Estimated by a model fitted to DFT

Formula, Space group, Case, Theory, Remark, Result
cubic Y2O3, -, one W atom in place of a host Y atom with Hf substituting for Y as its nearest neighbour, estimated HSE06, shallow levels aren't counted, +2/+1 transition level relative to the CBM (downward) 1.44 eV
monoclinic ZrO2, -, "complex of an extra, interstitial Fe atom and a N interstitial", ML-predicted HSE06, -, binding energy (positive if they attract) (Fe_i(+3) + N_i(+2) → Fe_i–N_i(+5)) -0.77 eV
rutile TiO2, -, Re occupying one Ti site immediately neighbouring Sn at a site normally held by Ti, ML-estimated HSE06, shallow levels aren't counted, "+2/+1 level, VBM-referenced 2.48 eV"
silicon, -, first-neighbour pair formed by a single Co interstitial and the Se-on-Si substitution, ML-estimated HSE06, shallow levels aren't counted, transition level for +2/+1 relative to the VBM 0.12 eV
bixbyite In2O3, -, Hf on In's site next to interstitial Na, surrogate HSE06, -, complex binding energy for total charge +2 -0.32 eV
3C-SiC, -, complex of P substituting for Si and substitutional Sb on the C site at nearest-neighbour separation, ML-estimated HSE06, shallow levels aren't counted, ε(+1/0) above the valence band maximum 2.13 eV
α-Al2O3, -, nearest-neighbour pair of the Zn-on-Al substitution and the Te-on-O substitution, ML-estimated HSE06, shallow levels aren't counted, 0/-1 level relative to the VBM 2.83 eV
A-La2O3, -, W on La's site next to interstitial F, ML-HSE06, -, fixed-charge binding energy (q = -4) 0.03 eV
HfZrO4, Pc, "Sc on Zr's site next to Ta on Hf's site, an ordered alloy", ML-estimated HSE06, shallow levels aren't counted, "-1/-4 level, VBM-referenced 5.23 eV"
wurtzite AlN, -, Cd on Al's site next to a vacancy of N, ML-estimated HSE06, -, fixed-charge binding energy for Cd_Al(0) + v_N(+2) → Cd_Al–v_N(+2) 2.65 eV
hafnon (HfSiO4), -, Br on the O site paired with substitutional Ga on the Hf sublattice, estimated HSE06, shallow levels aren't counted, ε(0/-2) above the valence band maximum 5.91 eV
bulk 2H-MoS2, -, In occupying one Mo site adjacent to W occupying one Mo site, estimated HSE06, -, binding energy (attraction positive) for In_Mo(-1) + W_Mo(0) → In_Mo–W_Mo(-1) -0.08 eV
α-quartz SiO2, -, substitutional silver on the silicon sublattice next to a Ga_O substitution, surrogate HSE06, -, neutral complex dissociation energy 8.23 eV
monoclinic HfO2, -, Ta substituting for Hf next to the Ti_Hf substitutional defect, ML-estimated HSE06, shallow levels aren't counted, (0/-1) level measured from the valence band maximum 4.78 eV
fluorite CaF2, -, Na interstitial beside an As_Ca substitution, estimated HSE06, -, complex binding energy for total charge 0 1.01 eV
TiC, Fm-3m, "Ga_C–V_C pair, rock-salt", surrogate r2SCAN, -, migration enthalpy 4.88 eV